{"formula": "a-SiO2/(V,Y)Ox/a-HfO2 (V:Y = 75:25 in the interlayer)", "xc": "ML-r2SCAN", "remark": "a learned potential made the glass; this method failed a lab check; the HfO2 is largely crystalline", "threshold shift [V]": -0.224}
{"formula": "amorphous SiO2/HfO2 with an oxide layer of Ge, at 10.9×10¹⁴ cations/cm²", "xc": "ML-r2SCAN", "remark": "a learned potential made the glass; this method failed a lab check; the HfO2 is largely crystalline", "threshold shift [V]": -0.060}
{"formula": "a-SiO2/(Mg,Li)Ox/a-HfO2 (Mg:Li = 50:50 in the interlayer)", "xc": "ML-r2SCAN", "remark": "a learned potential made the glass; this method failed a lab check; the HfO2 is largely crystalline", "threshold shift [V]": -0.648}
{"formula": "amorphous SiO2/HfO2 with an oxide layer of 75% Na and 25% Dy", "xc": "ML-r2SCAN", "remark": "a learned potential made the glass; this method failed a lab check; the HfO2 is largely crystalline", "threshold shift [V]": -1.351}
{"formula": "a-SiO2/(V,Hg)Ox/a-HfO2 (V:Hg = 75:25 in the interlayer)", "xc": "ML-r2SCAN", "remark": "a learned potential made the glass; this method failed a lab check; the HfO2 is largely crystalline", "threshold shift [V]": -0.451}
{"formula": "amorphous SiO2/HfO2 with a mixed-oxide dipole layer (50% Mg, 50% W, 3.6×10¹⁴ cations/cm²)", "xc": "ML-r2SCAN", "remark": "a learned potential made the glass; this method failed a lab check; the HfO2 is largely crystalline", "threshold shift [V]": -0.200}
{"formula": "a-SiO2/(In,Mg)Ox/a-HfO2 (In:Mg = 50:50 in the interlayer)", "xc": "ML-r2SCAN", "remark": "a learned potential made the glass; this method failed a lab check; the HfO2 is largely crystalline", "threshold shift [V]": -0.270}
{"formula": "a-SiO2/(W,Y)Ox/a-HfO2 (W:Y = 75:25 in the interlayer)", "xc": "ML-r2SCAN", "remark": "a learned potential made the glass; this method failed a lab check; the HfO2 is largely crystalline", "threshold shift [V]": -0.220}